According to ML-r2SCAN shifted to the HSE06 gap, Y2Sn2Te3O15 (P-1) has an ideal PCE at 0.5 μm absorber thickness (direct transitions only) of 1.4 %.
At the ML-r2SCAN+rVV10 shifted to the HSE06 gap level, cesium aluminum gallium chloride (Cs3AlGa2Cl12) (#20) shows an ideal PCE at 0.5 μm absorber thickness (direct transitions only) of 0.0 %.
At the ML-r2SCAN+U shifted to the HSE06 gap level, bismuth cobalt manganese oxide (Bi2CoMnO6) (#60) shows an ideal PCE at 0.5 μm absorber thickness (direct transitions only) of 10.9 %.
At the ML-r2SCAN+rVV10 shifted to the HSE06 gap level, KGdMgAs2S10 (#2) shows an ideal PCE at 0.5 μm absorber thickness (direct transitions only) of 4.6 %.
According to ML-r2SCAN+U+rVV10 shifted to the HSE06 gap, Tl2NaMoBr6 (Fm-3m) has an ideal PCE at 0.5 μm absorber thickness (direct transitions only) of 1.9 %.
At the ML-r2SCAN+rVV10 shifted to the HSE06 gap level, potassium bismuth chloride (K3BiCl6) (#14) shows an ideal PCE at 0.5 μm absorber thickness (direct transitions only) of 0.0 %.
At the ML-r2SCAN+U shifted to the HSE06 gap level, thallium strontium manganese bromide (Tl2SrMnBr6) (#87) shows an ideal PCE at 0.5 μm absorber thickness (direct transitions only) of 0.0 %.
According to ML-r2SCAN+U shifted to the HSE06 gap, AlNiPO4 (#62) has an ideal PCE at 0.5 μm absorber thickness (direct transitions only) of 0.2 %.